# Machine-learning estimates for real and hypothetical materials

Calculations on Al$_2$Si$_5$C$_5$N$_2$ (space group C2) with ML-DFT-r2SCAN yield a bulk modulus of 221 GPa.